Approximate values from a learned model for possibly hypothetical materials (not first-principles results).

When a (010) slab of silver tin selenide (Ag2SnSe3) (space group #9) (from the bulk band edges) is calculated with ML-HSE, the ionization potential is 5.8 eV.